Surrogate-model predictions

* cubic CaSe(100) with a tetragonal Sr2Nb5O9(001) overlayer: ML-r²SCAN+rVV10 (remark: this method failed a lab check: work of separation) work of separation W_sep 1.5 J m⁻²